Estimates, from a fitted model

For each compound: ML-estimated elastic constant C11 [GPa]; ML-estimated volume per atom [Å³]; ML-estimated characteristic Debye temperature [K]; ML-estimated shear modulus [gigapascals]; ML-estimated formation enthalpy [eV atom⁻¹]
NbP0.2901As0.6769, 311, 16.8, 477, 100, -0.84
Ca0.931Bi0.0824Sb1.9786In0.008, 67, 29, 218, 22, -0.63
SrB2Co2C (space group I4/mmm), 287, 11.7, 507, 80, -0.30
Fe0.9Ni0.1, 197, 11.9, 421, 68, -0.01
Al0.88Ni3.04I0.06Cl0.02, 222, 11.7, 448, 76, -0.39
Ni3Se8, 122, 18.7, 280, 36, -0.27
Nb3.9Ge0.1, 251, 18.0, 276, 37, -0.06
cubic Pb3CoTa2O9 (space group Pm-3m), 187, 13.3, 316, 62, -2.14
cubic FeNiAu (space group Fm-3m), 187, 13.5, 267, 49, -0.01
BaRuF6, 65, 14.4, 276, 22, -2.86
CeTi2B2C, 312, 13.0, 535, 100, -0.78
RbPBr6, 17.7, 33, 119, 5.1, -0.80
Hf0.38Sc0.62Al3, 190, 17.3, 529, 74, -0.46
Cs7Hg2Br11, 22.6, 41, 94.8, 5.1, -1.66
As2F6, 16.2, 16.5, 186, 7.0, -2.19
tetragonal Mo5SiAs2 (space group I4/mcm), 378, 15.0, 429, 110, -0.31
Al0.95Ga0.05As, 112, 23, 386, 42, -0.58
Al3Pd1.6Pt0.4, 230, 15.7, 413, 73, -0.86
aluminum vanadate, 253, 11.5, 645, 68, -2.80
Sr2Co0.51Ta0.49O4, 208, 13.8, 420, 67, -2.95
CrCuBr2, 49.6, 23, 167, 13, -0.71
MgN, 210, 11.3, 710, 77, -0.69
Ba2MnIr2S6O, 104, 22, 223, 27, -1.32
GaPSe4, 41.7, 26, 197, 14, -0.41